Properties predicted by machine learning for possibly hypothetical materials (not calculations).

Formula & Symmetry & Case & Method & Remark & Result \\
\hline
YSbS3 & R3m & neutral S vacancy, S-rich & ML-r2SCAN+rVV10 & - & E$_f$ 2.16 eV \\
PH$_4$C$_{12}$S$_4$N$_3$ & P$\bar{1}$, #2 & - & ML-r2SCAN+rVV10 & - & formation enthalpy 0.19 eV atom⁻¹ \\
non-crystalline Al$_{0.57}$B$_{0.29}$Ge$_{0.14}$O$_{1.57}$ & - & - & ML-r2SCAN & a learned potential made the glass & zero-frequency dielectric constant 7.06 \\
YHf2B6 & P6/mmm & - & ML-r2SCAN & - & modulus of rigidity (G) 227 GPa \\
BiAlO$_3$ & Pnma, #62 & - & ML-r2SCAN & - & mean linear CTE at 300 K 10.2 ppm/°C \\
Nd$_8$SiNi$_6$O$_{22}$ & Pmm2, #25 & - & ML-r2SCAN+U & - & modulus of rigidity (G) 78 GPa \\
Ca$_6$La$_4$Bi$_2$O$_{15}$ & Ima2, #46 & - & ML-r2SCAN & - & r2SCAN electronic dielectric constant 4.33 \\
BaAuIn2Al & P-3m1 & - & ML-r2SCAN & - & ρ(300 K) 23.4 μΩ-cm \\
HfPTe & Immm & (011) surface & ML-r2SCAN+rVV10 & - & E$_{vac}$ − E$_F$ 5.10 eV \\
Zn$_2$Cr$_2$TeSeF$_{10}$ & P2$_1$/c, #14 & - & ML-r2SCAN+U and HSE06 & - & ε(0) 7.2 \\
1L HfSe$_2$/HfTe$_2$ & - & - & ML-r2SCAN+rVV10 & - & work of adhesion W$_{adh}$ for rigid separation 0.23 J/m2 \\
Y$_8$Zr$_3$Ti$_3$C$_2$ & P$\bar{1}$, #2 & - & ML-r2SCAN, quasi-harmonic to first order & - & r²SCAN orientation-averaged coefficient of linear thermal expansion at 300 K 8.2 ppm/°C \\
Na$_2$HgO$_2$(110) [I4/mmm]/Si(100) [Fd$\bar{3}$m], coincidence cell 2 & - & - & ML-r2SCAN+rVV10 & this method failed a lab check & interfacial work of separation 2.13 J/m2 \\
Sr$_2$BiScO$_6$ & P2$_1$/c, #14 & Co$_{Sc}$ & ML-HSE06 & further charges may be stable & (0/−) thermodynamic transition level above the valence band edge 1.80 eV \\
Zn$_4$Se$_3$S & R3m, #160 & F$_{S}$ & ML-r2SCAN with HSE06 band edges & further charges may be stable & (0/−) thermodynamic transition level above the valence band edge 2.03 eV \\
(NH4)2Al6O8N6 & C2/m & - & ML-HSE06 & - & estimated electronic band gap 3.97 eV \\
Nb$_5$Se$_4$(110) [I4/m]/BaMoO$_4$(001) [I4$_1$/a] & - & - & ML-r2SCAN+rVV10 & this method failed a lab check & interfacial work of separation 0.68 J/m2 \\
B6Nb5Zn & Immm & - & ML-r2SCAN & - & plasma energy ħω_p 3.63 eV \\
ThCu$_2$ & P6/mmm, #191 & (11$\bar{2}$2) facet & ML-r2SCAN+rVV10 & - & E$_{vac}$ − E$_F$ 3.44 eV \\
MgPd2Sb & P63/mmc & - & ML-r2SCAN & - & formation enthalpy -0.60 eV atom⁻¹ \\
Al$_{0.375}$Ga$_{0.625}$As$_{0.6875}$P$_{0.3125}$/GaAs$_{1-x}$P$_x$ (x = 0.625) interface on a (110) GaAs substrate & - & - & ML-HSE06 with spin–orbit coupling & this method failed a lab check & CBM of the second layer relative to the first layer -0.13 eV \\
In & I4/mmm, #139 & isolated Mg impurity & ML-r2SCAN & - & heat of solution with respect to the pure elemental solute -0.02 eV \\
CuGaWO$_6$ & R3, #146 & - & ML-r2SCAN+U & - & bulk modulus 184 GPa \\
HSbTeO$_5$ & P$\bar{1}$, #2 & - & ML-r2SCAN+rVV10 & - & electron effective mass m* 0.93 mₑ \\
GaAs$_{1-x}$Sb$_x$ (x = 0.875)/CdSe interface on a (001) In$_{0.5}$Ga$_{0.5}$As substrate & - & - & ML-HSE06 with spin–orbit coupling & this method failed a lab check & VBM of the first layer relative to the second layer 1.46 eV \\
Cr$_{10}$In$_2$Ni$_3$Ru$_9$ & Cmmm, #65 & - & ML-r2SCAN & - & plasma energy ħω_p 2.67 eV \\
NdGa$_2$(0001) [P6/mmm]/Y$_2$Si$_2$O$_7$(010) [C2/m] interface, coincidence cell 3 & - & - & ML-r2SCAN+rVV10 with HSE06 band edges & this method failed a lab check; 4f levels left out & barrier height Φ$_{Bn}$ 1.51 eV \\
MgScInBr$_6$ & P312, #149 & - & ML-r2SCAN+rVV10 & - & electron effective mass m* 4.2 mₑ \\
Zr$_6$Ni$_{12}$Rh$_4$P$_7$ & F$\bar{4}$3m, #216 & - & ML-r2SCAN & - & bulk modulus 203 GPa \\
CsNa$_2$As & Fm$\bar{3}$m, #225 & - & ML-r2SCAN+rVV10 & - & modulus of rigidity (G) 12.8 GPa \\
non-crystalline Si$_{0.73}$Ti$_{0.23}$P$_{0.04}$O$_{2.02}$ & - & - & ML-r2SCAN+rVV10 & a learned potential made the glass & Young's modulus E 62 GPa \\
Mg$_{26}$Cu$_{35}$ & C2/m, #12 & (20$\bar{1}$) facet & ML-r2SCAN & - & E$_{vac}$ − E$_F$ 3.85 eV \\